Estimates for ideal, clean interfaces

| crystal | method | work of interfacial separation [J m-2] |
|---|---|---|
| film of MgTe2(100) on SrO(100) | estimated r2SCAN+rVV10 | 0.4 |
| film of hexagonal BN(0001) on BaTiSi3O9(0001) | estimated r2SCAN+rVV10 | 0.41 |
| Pm-3m HoTl(111) on P4/mmm MnGa(001) | estimated r2SCAN+rVV10 | 2.65 |
| film of CoGe(100) on VB2(10-12) | estimated r2SCAN+rVV10 | 3.6 |